* amorphous (BaO)0.837(In2O3)0.163: ML-r2SCAN+rVV10 (remark: a learned potential made the glass) E_form -2.53 eV atom⁻¹
* orthorhombic V2WMo3 intermetallic [Cmmm], (010) face: an ML model of the study of adsorption in HSE06+D4 (starting from r2SCAN's structures) H adsorption energy (HSE06+D4) -1.16 eV
* amorphous Sb39S12Te49: ML-r2SCAN+rVV10 (remark: a learned potential made the glass) E_form -0.02 eV atom⁻¹
* Rb2HfBr2Cl4 [P-1]: ML-r2SCAN+rVV10 m_e* 2.56 mₑ